This document contains no calculations or measurements, only machine-learned estimates of what each named method would give. Some random noise has been added.

For a substitutional Mg impurity at the Zn site next to a Zr interstitial in cubic zinc(II) selenide, the ML-predicted HSE06 hybrid DFT binding energy (positive if they attract) (between neutral defects) is about 0.7 eV.
When the Al_Si substitutional defect located at the Si(100)/Sc (hcp) boundary (remark: an idealized interface) is treated with ML-predicted r2SCAN meta-GGA, the minimum segregation energy (interface minus semiconductor interior, at the most favourable site) is -1.2 eV.
ML-predicted r2SCAN meta-GGA | zinc occupying one Ge site at the plane of contact between TaSi2 and Ge(111) (remark: an idealized interface) | interfacial dopant segregation energy | -0.54 eV
For the binding energy of the complex (energy released on pairing) for neutral defects for the Se-Ta pair (Se_O–Taᵢ) in tetragonal hafnium(IV) silicate (I4₁/amd), the ML-predicted HSE06 hybrid DFT value is 0.7 eV.
With ML-predicted r2SCAN meta-GGA, the relaxed work of separation (impurity left on the energetically preferred surface) for Ni(111) on ZnAl2O4(001) with 3.1 atoms/nm² of hydrogen between them (remark: not checked against measurements) is 1.3 J m⁻².
The ML-predicted r2SCAN meta-GGA result for the segregation energy (energy change on moving the dopant from inside the semiconductor to its most stable interface site) of a single zinc interstitial at the Mo3P/Si(111) interface (remark: an idealized interface) is about -1.8 eV.
ML-predicted HSE06 hybrid DFT neutral complex binding energy for an added tungsten atom on top of the layer immediately neighbouring a single lithium adatom in ML WSe2: 1.7 eV.
The ML-predicted HSE06 hybrid DFT functional places the complex binding energy for neutral defects (energy cost of separating the pair) for the antimony–tellurium complex (Sb_O–Te_O) in rutile tin dioxide (P4_2/mnm) at about 0.82 eV.
